Machine-learning estimates, not calculations

| formula | symmetry | system | functional | remark | result |
|---|---|---|---|---|---|
| monoclinic HfO2 | - | substitutional Nb on the Hf sublattice beside F in place of one O atom | surrogate HSE06 | shallow levels aren't counted | transition level below conduction band (+1/0) 1.57 eV |
| 3C-SiC | F-43m | first-neighbour pair formed by Ge on the Si sublattice and substitutional Mg on the C site | surrogate HSE06 | - | fixed-charge binding energy (q = +2) 0.34 eV |